Estimates for ideal, clean interfaces

LaInO$_{3}$(001)/Ga(010) interface | ML-r²SCAN+rVV10 (remark: this method failed a lab check: a work of adhesion's change between two substrates) | separation work: 1.41 J/m²
cubic SrN$_{2}$O$_{6}$(100)/tetragonal Zn$_{3}$P$_{2}$(001) stack | ML-r²SCAN+rVV10 | ideal work of separation (W$_{sep}$): 0.53 J/m²